Rough figures, taken from calculations and perturbed at random

| formula | symmetry | system | theory | transition level above valence band (+1/0) [eV] |
|---|---|---|---|---|
| monoclinic HfO2 | P21/c | complex of Si at a Hf site and Ti replacing a Hf atom | approximate HSE06 | 0.63 |